# Learned estimates of DFT results for materials that may not exist (not simulated directly)

[ML-r2SCAN] Mn3IrN3 (space group I41/amd): enthalpy of formation = -0.37 eV atom⁻¹